Machine-learning estimates, not calculations

We ran ML-r²SCAN+rVV10 on cubic LaS (100)/orthorhombic InI (010) (remark: this method failed a lab check: work of separation) and found that its work of separation is 0.7 J/m².
When tetragonal Ta5Si3 (110)/cubic SrF2 (110) is calculated with ML-r²SCAN+rVV10 (remark: this method failed a lab check: work of separation), the work of separation is 1 J/m².
We ran ML-r²SCAN+rVV10 on cubic TiRu (100)/cubic antiperovskite Ca3PN (100) (remark: this method failed a lab check: work of separation) and found that its work of separation is 2.2 J/m².
We ran ML-r²SCAN+rVV10 on oP10-CrB4 (101)/orthorhombic Cr3C2 (001) and found that its work of separation is 4.6 J/m².